radium cobalt chromium oxide (Ra2CoCrO6) [R-3, No. 148] (300 K) was studied in ML-r²SCAN+U, where its isotope-pure lattice thermal conductivity (LTC) equals 3.13 W/(m·K).

Within ML-r2SCAN, Pt and Sc on each other's sites in Sc3Pt20B6 [Fm-3m] (charge: 0) is found to have a swap energy ΔE_swap for two nearby atoms of 2.13 eV.

The (0001) surface of KNbS2 [P63/mmc] was studied in ML-r2SCAN, where its IP equals 2.06 eV.

Within ML-r2SCAN, the (0001) surface of Ta6Si2O11 [P-3m1] is found to have an IP of 5.35 eV.

In vacancy (V(In)) diffusion in sodium indium iridium sulfide (Na2InIrS4) [P2/m, No. 10] (ion charge: 2, path: the easiest) was studied in ML-HSE06 on a learned potential's paths, where its migration energy barrier equals 1.37 eV.

Re solute in Cu at 750 K was studied in ML-r2SCAN, where its free energy of solute segregation to grain boundaries equals -0.26 eV.

amorphous Ge17Sb9Te74 was studied in ML-r²SCAN with HSE06's shift (remark: a learned potential made the glass; this method failed a lab check), where its predicted optical band gap (Tauc) equals 0.55 eV.

CaCO3·6H2O [C2/c, No. 15] was studied in ML-r2SCAN, where its static relative permittivity equals 5.66.